RhSn₂/O-terminated diamond(111) interface / ML-r²SCAN with HSE06 band edges (remark: this method failed a lab check) / barrier height ΦBn: 4.19 eV
a-Hf₀.₉Ta₀.₀₇Si₀.₀₃O₂.₀₃₅ / ML-DFT (r2SCAN) (remark: a learned potential made the glass) / static relative permittivity: 18.7
TmHf3ScN4 in C2/m / ML-DFT (r2SCAN) / enthalpy of formation: -1.80 eV atom⁻¹
amorphous In59Al27Ge14 oxide / ML-r²SCAN+rVV10 (remark: a learned potential made the glass) / mass density (ρ): 5.67 g/cm^3
SbZr on amorphous SiO2 / ML-DFT (r2SCAN) (remark: a learned potential made the glass; this method failed a lab check) / eWF: 4.21 eV
Fm-3m NaF(100) on I-42d CuAlS2(110) / ML-r²SCAN+rVV10 with HSE06 band edges / VBM of NaF relative to CuAlS₂: -4.43 eV
Zn3BeSe4 in I-42m, P on Se's site, in the growth that favours it most / ML-r²SCAN with HSE06 band edges (remark: further charges may be stable) / formation energy ΔEf with the Fermi level at the center of the bandgap: 0.36 eV
PbZr₀.₅Ti₀.₅O₃/PbSn₀.₂₅Ti₀.₇₅O₃ heterojunction, strained to LaGaO₃ (001) / an ML model of a dielectric-dependent hybrid + spin-orbit coupling (remark: this method failed a lab check) / VBM of PbZr₀.₅Ti₀.₅O₃ relative to PbSn₀.₂₅Ti₀.₇₅O₃: 0.02 eV